Estimates, from a fitted model

For each compound: ML-estimated formation enthalpy [eV per atom]; ML-estimated room-temperature thermal conductivity [W/(m K)]; ML-estimated bulk modulus B [GPa]
HfZn1.98Ga1.02 -0.41 47 109
BaSeN4 -0.40 2.1 31.2
PtBr4 (platinum(IV) bromide) -0.36 1.4 16.3
BeTiF6 -3.55 4.3 18.8
Na2Si4O9 (sodium tetrasilicate) -2.97 4.4 107
H4SO6 -1.11 1.5 17.8
LuSi2.82P0.18 -0.43 17 102
Nb5Hg [P4/mmm] 0.02 22 163